Estimated by a model fitted to DFT

| Formula | Symmetry | System | Theory | Remark | Result |
|---|---|---|---|---|---|
| baddeleyite-type HfO2 | - | scandium-tantalum pair (Sc_{Hf}–Ta_{Hf}) | surrogate HSE06 hybrid DFT | shallow levels aren't counted | transition level ε(0/-1) measured from the VBM 4.79 eV |
| diamond cubic Si | Fd-3m | fluorine-manganese pair (F_{i}–Mn_{i}) | estimated HSE06 hybrid DFT | shallow levels aren't counted | transition level ε(+2/+1) measured from the VBM 0.09 eV |
| HfZrO4 | Pc | Fe on Zr's site next to La on Hf's site, an ordered alloy | ML-predicted HSE06 hybrid DFT | shallow levels aren't counted | transition level ε(-3/-4) measured from the VBM 5.37 eV |
| C | Fd-3m | nitrogen-manganese pair (N_{C}–Mn_{i}) | ML-HSE06 hybrid DFT | shallow levels aren't counted | transition level ε(+2/+1) measured from the VBM 1.04 eV |
| beta-Si3N4 | - | silver-aluminum pair (Ag_{Si}–Al_{Si}) | surrogate HSE06 hybrid DFT | shallow levels aren't counted | transition level ε(-1/-2) measured from the VBM 1.54 eV |
| rutile SnO2 | P4_2/mnm | lanthanum-antimony pair (La_{Sn}–Sb_{Sn}) | estimated HSE06 hybrid DFT | shallow levels aren't counted | transition level ε(+2/+1) measured from the VBM 0.02 eV |
| w-AlN | - | manganese-zinc pair (Mn_{Al}–Zn_{Al}) | estimated HSE06 hybrid DFT | shallow levels aren't counted | transition level ε(+1/0) measured from the VBM 1.1 eV |
| wurtzite GaN | P63mc | interstitial Cu next to interstitial H | ML-estimated HSE06 hybrid DFT | shallow levels aren't counted | transition level ε(+2/0) measured from the VBM 2.14 eV |
| zircon-type HfSiO4 | - | vacancy-vacancy pair (V_{O}–V_{Si}) | surrogate HSE06 hybrid DFT | shallow levels aren't counted | transition level ε(-3/-4) measured from the VBM 5.72 eV |
| 4H-SiC | - | fluorine-nitrogen pair (F_{Si}–N_{i}) | ML-estimated HSE06 hybrid DFT | shallow levels aren't counted | transition level ε(+1/0) measured from the VBM 1.48 eV |
| theta-Al2O3 | - | sulfur-silicon pair (S_{O}–Si_{Al}) | ML-estimated HSE06 hybrid DFT | shallow levels aren't counted | transition level ε(+3/+1) measured from the VBM 0.54 eV |
| bixbyite In2O3 | Ia-3 | aluminum-selenium pair (Al_{In}–Se_{O}) | surrogate HSE06 hybrid DFT | shallow levels aren't counted | transition level ε(+4/+2) measured from the VBM 0.88 eV |
| α-SnO | P4/nmm | potassium-zirconium pair (K_{Sn}–Zr_{Sn}) | estimated HSE06 hybrid DFT | shallow levels aren't counted | transition level ε(0/-1) measured from the VBM 0.14 eV |
| rhombohedral perovskite LaAlO3 | - | potassium-yttrium pair (K_{Al}–Y_{La}) | ML-estimated HSE06 hybrid DFT | shallow levels aren't counted | transition level ε(-1/-2) measured from the VBM 1.49 eV |
| ceria (CeO2) | - | hafnium-antimony pair (Hf_{Ce}–Sb_{Ce}) | ML-predicted HSE06 hybrid DFT | shallow levels aren't counted | transition level ε(+1/-1) measured from the VBM 2.9 eV |
| MgO | Fm-3m | Sc on Mg's site next to interstitial Mn | ML-estimated HSE06 hybrid DFT | shallow levels aren't counted | transition level ε(+3/+2) measured from the VBM 2.55 eV |
| cubic Sc2O3 | Ia-3 | germanium-titanium pair (Ge_{Sc}–Ti_{Sc}) | ML-predicted HSE06 hybrid DFT | shallow levels aren't counted | transition level ε(0/-1) measured from the VBM 4.27 eV |
| zincblende BN | - | aluminum-yttrium pair (Al_{B}–Y_{B}) | estimated HSE06 hybrid DFT | shallow levels aren't counted | transition level ε(+2/+1) measured from the VBM 0.08 eV |
| cubic Y2O3 | - | fluorine-gallium pair (F_{O}–Ga_{Y}) | ML-predicted HSE06 hybrid DFT | shallow levels aren't counted | transition level ε(-1/-2) measured from the VBM 5.62 eV |
| monoclinic ZrO2 | - | gallium-tungsten pair (Ga_{Zr}–W_{Zr}) | ML-estimated HSE06 hybrid DFT | shallow levels aren't counted | transition level ε(+2/+1) measured from the VBM 0.41 eV |
| Si2N2O | Cmc21 | Al on Si's site next to Cl on N's site | estimated HSE06 hybrid DFT | shallow levels aren't counted | transition level ε(-1/-3) measured from the VBM 6.37 eV |
| zinc-blende SiGe | F-43m | As on Si's site next to S on Si's site, an ordered alloy | ML-predicted HSE06 hybrid DFT | shallow levels aren't counted | transition level ε(+3/+2) measured from the VBM 0.09 eV |
| α-quartz SiO2 | P3_221 | germanium-copper pair (Ge_{Si}–Cu_{i}) | surrogate HSE06 hybrid DFT | shallow levels aren't counted | transition level ε(+1/-1) measured from the VBM 5.02 eV |
| cubic InP | F-43m | chlorine-hafnium pair (Cl_{P}–Hf_{In}) | ML-predicted HSE06 hybrid DFT | shallow levels aren't counted | transition level ε(+3/+1) measured from the VBM 0.65 eV |